# Properties predicted by machine learning for materials that may not exist (not first-principles results)

We ran ML-r²SCAN with HSE06 band edges on W on Ta's site in Pb15TaTe24 (P1) (in the growth that favours it most) (remark: further charges may be stable) and found that its formation energy (charge +1, Fermi level at VBM) is 0.61 eV.
When a hydrogen interstitial in Pt2BaS3 (P4_12_12) is calculated with ML-r²SCAN with HSE06 band edges (remark: further charges may be stable), the (0/+1) defect level below the bottom of the conduction band is 0.78 eV.
We ran ML-r²SCAN+rVV10 shifted to the HSE06 gap on NpPb2RbCl8 (P2/m) and found that its Δn(λ → ∞) is 0.060.
When LaYMo2Si2C (Cm) is calculated with ML-r²SCAN, the d ln μ/d ln V of the magnetic moment μ is 3.00.
When Rh5PtRu4Pd5Ni (R-3m) is calculated with ML-r²SCAN, the unscreened plasma energy (minimum over polarisation directions) is 4.08 eV.
When LuCoF6 (C2/c) is calculated with ML-r²SCAN+U, the estimated change in the smallest direct energy gap per unit volumetric strain is -0.12 eV.
When C12H6CdF2Br2O4 (C2/c) is calculated with ML-r²SCAN, the E_g (r2SCAN, no SOC) is 3.35 eV.
We ran ML-r²SCAN+U on Dy7TiGeW7S32 (P1) and found that its theoretical density is 5.52 g/cc.
We ran ML-r²SCAN on Cs2O2 (Immm) and found that its ionic part of the relative permittivity is 4.56.
When HfNb2Al (P4/mmm) is calculated with ML-r²SCAN, the imaginary part of the interband dielectric function at 0.75 eV is 53.
We ran ML-r²SCAN+U and HSE06 on ScNb3P6O24 (R3) and found that its normal-incidence reflectance below the band gap is 0.075.
When GdPt4In (P6/mmm) is calculated with ML-r²SCAN, the Young's modulus is 155 GPa.
We ran ML-r²SCAN on W10Pd3Ni2Sc2Zr3 (P-62m) and found that its lowest Drude plasma frequency is 1.95 eV.
We ran ML-r²SCAN on Pd4BaGe4 (I4/m) and found that its volume is 20.1 Å3/atom.
When AlIn2LaS6 (C2/c) is calculated with ML-r²SCAN+rVV10, the c_v at 298 K is 0.382 J/(g K).
When CrLuO3 (Pnma) is calculated with ML-HSE06, the estimated E_g (direct) is 4.60 eV.
When In2AuSrSb (I4mm) is calculated with ML-r²SCAN, the universal anisotropy is 0.70.
When Sn2IrWO8 (Imm2) is calculated with ML-r²SCAN, the zero-point energy is 70.0 meV/atom.
We ran ML-r²SCAN on Ga3MnV12 (Pmmm) and found that its atomisation energy per atom is 4.44 eV/atom.
We ran ML-r²SCAN on InSc3C2 (P6_3/mmc) and found that its elastic constant C13 is 36 GPa.
We ran ML-r²SCAN on SnAuMg (F-43m) and found that its bulk modulus B is 79 GPa.
When Pt3RhLa2Ge4 (P-4m2) is calculated with ML-r²SCAN, the atomisation energy per atom is 5.62 eV/atom.
We ran ML-r²SCAN+U on Ni2Gd2O5 (Pnnm) and found that its largest atomic magnetic moment is 7.0 μB.
We ran ML-r²SCAN on UNa2O4 (Fd-3m) (absolute temperature 300 K) and found that its phonon frequency below which 90% of the heat is carried is 321 cm⁻¹.
We ran ML-r²SCAN on TlZnIrCa (Cmc2_1) and found that its elastic constant C12 is 50 GPa.
When BaMgAsO5H (P2_12_12_1) is calculated with ML-r²SCAN + spin-orbit coupling, the r²SCAN energy gap with spin-orbit interaction is 4.75 eV.
We ran ML-r²SCAN on a neutral vacancy on the barium sublattice in GaPdBa (Pnma) (barium-rich environment) and found that its E_f (unrelaxed) is 2.60 eV.
When InYTe2 (R3m) is calculated with ML-r²SCAN+rVV10 shifted to the HSE06 gap, the refractive index n (λ = 589 nm) is 4.22.
We ran ML-r²SCAN on a neutral vacancy on the oxygen sublattice in Lu5O10As (P1) and found that its net magnetic moment of the vacancy supercell relative to the pristine supercell is -0.005 μB.
We ran ML-r²SCAN on amorphous Co60Al14B23Si3 (remark: a learned potential made the glass) and found that its average number of nearest neighbors per atom is 12.0.
We ran ML-r²SCAN on TeTiPdCu (P21) and found that its ρ_0 × λ is 33.6 ×10⁻¹⁶ Ω m².
When MgLa2Zn2Al7 (R-3m) is calculated with ML-r²SCAN, the 633 nm reflectance is 68.1 %.